These calculated values have been blurred a little, so none is exact

Compound, Symmetry, Case, Functional, Remark, Result
MgO, Fm-3m, F_O-V_Mg complex, approximate HSE06, -, binding energy evaluated at the valence band's top 0.16 eV
InGaZnO4, P2/m, "Hf substituting for In in the first coordination shell of the Ga vacancy, an ordered alloy", approximate HSE06, Hf_In–v_Ga can rearrange into a lower defect; v_Ga can rearrange into a lower defect, binding energy with the Fermi level at the conduction band's bottom 1.11 eV
α-Al2O3, -, Ga occupying one Al site immediately neighbouring a single C atom replacing Al, approximate HSE06, C_Al–Ga_Al(-5) can rearrange into a lower defect; C_Al–Ga_Al(-5) has rearranged away from the named sites; the host may rearrange around C_Al–Ga_Al(-5); some electrons of C_Al–Ga_Al(-5) may be the host's own; C_Al–Ga_Al(-5) may not be converged; the host may rearrange around C_Al(-3); some electrons of Ga_Al(-2) may be the host's own, binding energy at E_F = the conduction band's bottom 1.28 eV
diamond (C), -, Si on C's site next to Sn on C's site, approximate HSE06, Si_C–Sn_C(-2) may not be converged, charge-conserving binding energy for Si_C(0) + Sn_C(0) + 2 e⁻ → Si_C–Sn_C(-2) -2.05 eV
"hafnon, HfSiO4", -, F on O's site next to P on Si's site, approximate HSE06, -, binding energy with the Fermi level at mid-gap -0.98 eV
WS2, -, "interstitial Al, q = +1, bulk 2H", approximate HSE06, "r2SCAN's barrier changed by -0.12 eV from the smaller supercell to the larger, so it may not be converged in the cell's size", diffusion barrier (within the (0 0 1) plane) 1.2 eV
"SiGe, ordered as zinc blende (the real alloy is random)", -, Sb_Si substitutional defect next to the P_Ge substitutional defect, approximate HSE06, -, defect-pair binding energy for P_Ge(+1) + Sb_Si(+1) + e⁻ → P_Ge–Sb_Si(+1) -0.12 eV
2H-MoS2, -, W on Mo's site next to a vacancy of S, approximate HSE06, -, binding energy of the -1 complex -0.11 eV
SiC, P63mc, "Cl migration by the interstitial mechanism, 4H, charge +1", approximate HSE06, -, migration energy (within the (0 0 1) plane) 2.48 eV
AlAs, -, "mobile interstitial N, q = -1, zinc-blende", approximate r2SCAN, -, migration enthalpy (in all three dimensions) 1.36 eV
hexagonal La2O3, -, Ge_La-V_La complex, approximate HSE06, the host may rearrange around Ge_La–v_La(-4); Ge_La–v_La(-4) may not be converged; Ge_La–v_La can rearrange into a lower defect, transition level above valence band (-2/-4) 4.35 eV
cubic BN, -, O_N substitution next to substitutional Si on the B sublattice, approximate HSE06, -, neutral-state association energy 2.12 eV
rutile GeO2, -, N occupying one O site directly beside the Si-on-Ge substitution, approximate HSE06, -, "energy lowering upon pairing, N_O(0) + Si_Ge(0) → N_O–Si_Ge(0) -0.01 eV"
beta-Ga2O3, C2/m, complex of N on the O sublattice and Li occupying one Ga site at nearest-neighbour separation, approximate HSE06, -, charge transition level (0/-2) below the conduction band minimum 1.81 eV
α-quartz SiO2, -, C atom occupying an O site paired with a Sn_Si substitution, approximate HSE06, C_O–Sn_Si(+2) may not be converged; the host may rearrange around C_O–Sn_Si(+2), fixed-charge binding energy for C_O(+2) + Sn_Si(0) → C_O–Sn_Si(+2) 2.51 eV
bixbyite In2O3, Ia-3, silicon substituting for indium beside substitutional nitrogen on the oxygen sublattice, approximate HSE06, -, binding energy (positive if they attract) (Fermi level at the conduction band's bottom) 0.61 eV
w-AlN, -, Zr at a site normally held by Al with the H_i defect as its nearest neighbour, approximate HSE06, -, energy released by the reaction Zr_Al(+1) + H_i(-1) → Zr_Al–H_i(0) 1.35 eV
HfZrO4, Pc, "Ga on Hf's site next to Ga on Hf's site, an ordered alloy", approximate HSE06, -, defect-pair binding energy for Ga_Hf(-1) + Ga_Hf(-1) → Ga_Hf–Ga_Hf(-2) -0.09 eV
Si2N2O, Cmc21, "interstitially diffusing H carrying total charge +1, orthorhombic", approximate r2SCAN, -, migration barrier (along [0 0 1]) 1.49 eV
germanium, -, nearest-neighbor pair of Si at a Ge site and a N_Ge substitution, approximate HSE06, -, depth of the 0/-1 level below the CBM 0.08 eV
GaP, -, "-1 state of P-site As with an adjacent P vacancy, zinc-blende", approximate HSE06, -, migration energy (in all three dimensions) 2.35 eV
bixbyite Sc2O3, -, single Al atom replacing Sc adjacent to the Sc monovacancy, approximate HSE06, -, binding energy (positive if they attract) (Al_Sc(0) + v_Sc(-3) → Al_Sc–v_Sc(-3)) -0.17 eV
zinc-blende InP, F-43m, O at a P site paired with Si at an In site, approximate HSE06, -, thermodynamic charge transition level (+2/0) from the valence band 1.25 eV
wurtzite GaN, -, Cd-on-Ga substitution immediately neighbouring Li on the Ga sublattice, approximate HSE06, -, binding energy (positive if they attract) (Cd_Ga(-1) + Li_Ga(-1) → Cd_Ga–Li_Ga(-2)) -0.49 eV